Machine-learning estimates, not calculations

With ML-HSE06 hybrid DFT, we obtain for P on Si's site next to interstitial vanadium (V, which isn't a vacancy) in α-quartz SiO2 in P3221 an E_bind for P_Si^{0} + vanadium_i^{0} -> (P_Si-vanadium_i)^{0} (positive = bound) of 2.54 eV.

With estimated HSE06, we obtain for a complex of the Na-on-Hf substitution and W at a site normally held by Hf at nearest-neighbour separation in monoclinic HfO2 in P21/c a binding energy associated with Na_Hf(-3) + W_Hf(+1) → Na_Hf–W_Hf(-2) of 0.98 eV.

Calculations on the 1NN complex of a single Cu interstitial with interstitial H in rutile TiO2 with ML-HSE06 yield a binding energy for Cu_i(+1) + H_i(+1) → Cu_i–H_i(+2) of 0.14 eV.

With surrogate HSE06, we obtain for Mg on Al's site next to P on O's site in α-Al2O3 an equilibrium binding energy at mid-gap of -0.36 eV.

Calculations on interstitial F beside Y replacing a Zr atom in Hf0.5Zr0.5O2 in hafnia's polar orthorhombic form, with Hf and Zr in alternate (001) planes with ML-predicted HSE06 yield a binding energy (positive if they attract) (Y_Zr(-1) + F_i(-1) → Y_Zr–F_i(-2)) of 0.23 eV.

With ML-predicted HSE06, we obtain for the C_Ga-N_i pair in beta-Ga2O3 in C2/m a binding energy (Fermi level at the host's own trapped hole's level) of 1.24 eV.

With surrogate HSE06, we obtain for Sr on Ga's site next to Zr on Ga's site in InGaZnO4 in P2/m (an ordered alloy) a reaction energy gain for Sr_Ga(+1) + Zr_Ga(+1) → Sr_Ga–Zr_Ga(+2) of -0.03 eV.

Calculations on the Cl_O-K_i complex in monoclinic ZrO2 with ML-HSE06 yield a E_B (neutral) of 0.56 eV.

With ML-estimated HSE06, we obtain for a single Zr atom replacing Si directly beside O on the N sublattice in β-Si3N4 an energy released by the reaction O_N(+1) + Zr_Si(0) → O_N–Zr_Si(+1) of 0.71 eV.

With ML-HSE06, we obtain for Al on Sr's site next to Ga on Ti's site in tetragonal SrTiO3 a binding energy in the neutral charge state of 3.05 eV.

Calculations on a complex of an In_Sn substitution and In in place of one Sn atom in rutile SnO2 in P42/mnm with ML-predicted HSE06 yield a binding energy (positive if they attract) (Fermi level at the conduction band's bottom) of -0.39 eV.

Calculations on a vacant N site beside a Si atom occupying a Ga site in wurtzite GaN with ML-HSE06 yield a binding energy of the +1 complex of -0.27 eV.

Calculations on the O_N-P_N complex in wurtzite AlN with ML-HSE06 yield a binding energy (Fermi level at mid-gap) of 0.07 eV.

Calculations on the nearest-neighbour pair of Ga occupying one Mg site and substitutional Nb on the Mg site in B1 MgO with ML-estimated HSE06 yield a binding energy for all-neutral constituents of 0.83 eV.

With ML-HSE06, we obtain for F on As's site next to Si on Ga's site in cubic GaAs a reaction energy gain for F_As(0) + Si_Ga(+1) → F_As–Si_Ga(+1) of 0.58 eV.

With estimated HSE06, we obtain for a complex of Cl substituting for O and the Y vacancy at nearest-neighbour separation in bixbyite Y2O3 an energy lowering upon pairing, Cl_O(+1) + v_Y(-3) → Cl_O–v_Y(-2) of 2.5 eV.

Calculations on the Si vacancy paired with an extra, interstitial H atom in sinoite (Si2N2O) with ML-estimated HSE06 yield a binding energy of the -2 complex of 4.86 eV.

With estimated HSE06, we obtain for Li at an interstitial site adjacent to one H atom in an interstitial position in zinc-blende GaP an energy released by the reaction H_i(-1) + Li_i(+1) → H_i–Li_i(0) of 0.93 eV.

Calculations on the C_N-Si_B pair in h-BN with ML-estimated HSE06 yield a defect-pair binding energy for C_N(-1) + Si_B(-1) → C_N–Si_B(-2) of -0.38 eV.

Calculations on the B_Ga-Re_Ga complex in GaSb-I with estimated HSE06 yield a binding energy in the neutral charge state of 0.04 eV.

Calculations on O on the Si site beside Bi replacing a Si atom in diamond cubic Si with ML-HSE06 yield a binding energy (positive if they attract) (Bi_Si(+1) + O_Si(0) → Bi_Si–O_Si(+1)) of 1.49 eV.

With ML-HSE06, we obtain for nickel on the indium site paired with substitutional sulfur on the phosphorus sublattice in zinc-blende InP in F-43m a binding energy, neutral complex from neutral partners of 1.57 eV.

Calculations on the vanadium interstitial complexed with Mo-site Re in 2H-molybdenum disulphide with ML-predicted HSE06 hybrid DFT yield a binding energy of the complex for EF = Ev + Eg/2 (energy cost of separating the pair) of -0.09 eV.

With estimated HSE06, we obtain for the Mg_Si-F_i pair in 4H-SiC in P63mc a binding energy (attraction positive) for Mg_Si(0) + F_i(+1) → Mg_Si–F_i(+1) of 1.86 eV.